Machine-learning estimates, not calculations

Formula, Method, Work of separation [J/m²]
R-3m PtTe(0001) deposited on Pnnm CuSe2(001), ML-predicted r2SCAN+rVV10, 0.45